Estimates for ideal, clean interfaces

{"formula": "Sr₂Ta₂O₇(010) grown on GaF₃(10-14)", "xc": "estimated r2SCAN+rVV10", "work of separation (WoS) [J/m2]": 0.82}